{"compound": "InFeBiO6", "space_group": "Cm", "method": "ML-r2SCAN+U", "Θ_D from the first moment of the phonon DOS [K]": 641}
{"compound": "magnesium orthogermanate", "space_group": "Cmme", "method": "ML-r2SCAN", "Θ_D from the first moment of the phonon DOS [K]": 786}
{"compound": "La2SiO4", "space_group": "P2_1", "method": "ML-r2SCAN", "Θ_D from the first moment of the phonon DOS [K]": 659}
{"compound": "Ge2GaAlS5", "space_group": "Cmc21", "method": "ML-r2SCAN+rVV10", "Θ_D from the first moment of the phonon DOS [K]": 421}
{"compound": "ordered MgSe0.75S0.25", "space_group": "R3m", "method": "ML-r2SCAN+rVV10", "Θ_D from the first moment of the phonon DOS [K]": 396}
{"compound": "K2Er2O7B2", "space_group": "P2_1/c", "method": "ML-r2SCAN", "Θ_D from the first moment of the phonon DOS [K]": 835}
{"compound": "UCeRb2N4", "space_group": "P2/m", "method": "ML-r2SCAN", "Θ_D from the first moment of the phonon DOS [K]": 473}
{"compound": "IrInMg2O6", "space_group": "R3", "method": "ML-r2SCAN+U", "Θ_D from the first moment of the phonon DOS [K]": 710}
{"compound": "Fe3Hf2Si", "space_group": "P6_3/mmc", "method": "ML-r2SCAN", "Θ_D from the first moment of the phonon DOS [K]": 401}
{"compound": "AgLa3GeSe7", "space_group": "P6_3", "method": "ML-r2SCAN+rVV10", "Θ_D from the first moment of the phonon DOS [K]": 253}
{"compound": "Na2Er2O7Al2", "space_group": "P1", "method": "ML-r2SCAN", "Θ_D from the first moment of the phonon DOS [K]": 697}
{"compound": "PrLa2SbO7", "space_group": "Cmcm", "method": "ML-r2SCAN", "Θ_D from the first moment of the phonon DOS [K]": 594}
{"compound": "BeNaN", "space_group": "F-43m", "method": "ML-r2SCAN", "Θ_D from the first moment of the phonon DOS [K]": 871}
{"compound": "Au18V2Mg3", "space_group": "Fd-3m", "method": "ML-r2SCAN", "Θ_D from the first moment of the phonon DOS [K]": 203}
{"compound": "Ho2TeSeS", "space_group": "I4_1md", "method": "ML-r2SCAN+rVV10", "Θ_D from the first moment of the phonon DOS [K]": 268}
{"compound": "Ir6Ba3Li2", "space_group": "C2/m", "method": "ML-r2SCAN", "Θ_D from the first moment of the phonon DOS [K]": 272}